Estimated by a model fitted to DFT

Within estimated r2SCAN+rVV10, hexagonal Ti(0001) grown on orthorhombic Ba2In2O5(100) (remark: this method failed a lab check: work of separation) is found to have a work of separation of 4.44 J/m2.

cubic Ag(111) grown on trigonal Ti3O(0001) was studied in estimated r2SCAN+rVV10, where its work of separation equals 3.55 J/m2.

Within estimated r2SCAN+rVV10, cubic TbHg(100) grown on orthorhombic BaCO3(101) (remark: this method failed a lab check: work of separation) is found to have a work of separation of 1.11 J/m2.

Within estimated r2SCAN+rVV10, rhombohedral Bi4Te3(10-14) grown on cubic K2O(111) is found to have a work of separation of 0.35 J/m2.

Within estimated r2SCAN+rVV10, cubic PtSn2(111) grown on hexagonal ThNi2(10-10) is found to have a work of separation of 2.81 J/m2.

Within estimated r2SCAN+rVV10, cubic TiN(100) grown on cubic K2Se(110) (remark: this method failed a lab check: work of separation) is found to have a work of separation of 0.5 J/m2.

tetragonal Mn3Ga(001) grown on cubic PdAs2(100) was studied in estimated r2SCAN+rVV10, where its work of separation equals 2.77 J/m2.

cubic AuZn(110) grown on tetragonal Nb21S8(110) was studied in estimated r2SCAN+rVV10, where its work of separation equals 3.57 J/m2.

P63/mcm Y5Ge3(0001) on P63/mmc Be(0001) was studied in estimated r2SCAN+rVV10, where its work of separation equals 2.15 J/m2.

Within estimated r2SCAN+rVV10, trigonal CaSb2O6(10-12) grown on orthorhombic Bi2GeO5(100) is found to have a work of separation of 1.28 J/m2.

Cmcm YSi(010) on Pnma TlAgTe(001) was studied in estimated r2SCAN+rVV10 (remark: this method failed a lab check: work of separation), where its work of separation equals 1.42 J/m2.

Within estimated r2SCAN+rVV10, P42/mnm GeO2(110) on Fm-3m MgO(100) is found to have a work of separation of 0.89 J/m2.

cubic Ni3Si(100) grown on tetragonal CuAl2(110) was studied in estimated r2SCAN+rVV10, where its work of separation equals 4.74 J/m2.

Within estimated r2SCAN+rVV10, cubic PrMg(110) grown on cubic LaZn(110) is found to have a work of separation of 1.9 J/m2.

Pnma NiGe(001) on Fm-3m LiBr(100) was studied in estimated r2SCAN+rVV10 (remark: this method failed a lab check: work of separation), where its work of separation equals 0.31 J/m2.

Within estimated r2SCAN+rVV10, tetragonal ZrSiO4(110) grown on trigonal BaSb2O6(11-20) is found to have a work of separation of 1.34 J/m2.

Within estimated r2SCAN+rVV10, tetragonal Ni3P(100) grown on tetragonal MgH2(100) (remark: this method failed a lab check: work of separation) is found to have a work of separation of 2.05 J/m2.

hexagonal HfB2(11-20) grown on rhombohedral Pt3Te4(0001) was studied in estimated r2SCAN+rVV10, where its work of separation equals 1.55 J/m2.

Within estimated r2SCAN+rVV10, hexagonal Pt2B(10-10) grown on cubic Ta(110) is found to have a work of separation of 4.97 J/m2.

cubic LaS(100) grown on cubic LiCl(100) was studied in estimated r2SCAN+rVV10 (remark: this method failed a lab check: work of separation), where its work of separation equals 0.46 J/m2.

Within estimated r2SCAN+rVV10, cubic BN(110) grown on cubic Dy2O3(110) is found to have a work of separation of 1.85 J/m2.

hexagonal TiB2(10-12) grown on cubic YbHg(110) was studied in estimated r2SCAN+rVV10, where its work of separation equals 2.58 J/m2.

Within estimated r2SCAN+rVV10, Pnma Cr3C2(100) on Pm-3m PbTiO3(100) (remark: this method failed a lab check: work of separation) is found to have a work of separation of 2.85 J/m2.

P-3m1 ZrTe2(0001) on I4/mmm K2HgO2(110) was studied in estimated r2SCAN+rVV10 (remark: this method failed a lab check: work of separation), where its work of separation equals 0.29 J/m2.

Within estimated r2SCAN+rVV10, rhombohedral RhF3(01-12) grown on cubic Rb2PbCl6(100) is found to have a work of separation of 0.72 J/m2.

In(101) deposited on Mo2N(101) was studied in estimated r2SCAN+rVV10 (remark: this method has passed no lab check, and failed one on pairs that react), where its work of separation equals 2.19 J/m2.

Within estimated r2SCAN+rVV10, Pnma Cr3C2(001) on Pnma PdSi(011) is found to have a work of separation of 3.4 J/m2.

cubic LaH2(111) grown on cubic ScS(100) was studied in estimated r2SCAN+rVV10, where its work of separation equals 0.87 J/m2.

Within estimated r2SCAN+rVV10, rhombohedral InF3(0001) grown on SiO2(101) (I-42d) is found to have a work of separation of 1.92 J/m2.

Within estimated r2SCAN+rVV10, cubic TaC(100) grown on tetragonal LaSF(001) (remark: this method failed a lab check: work of separation) is found to have a work of separation of 0.8 J/m2.

hexagonal WS2(0001) grown on rhombohedral Sb2TeSe2(0001) was studied in estimated r2SCAN+rVV10, where its work of separation equals 0.3 J/m2.

Within estimated r2SCAN+rVV10, cubic MgPd(110) grown on cubic LiGa(110) is found to have a work of separation of 2.11 J/m2.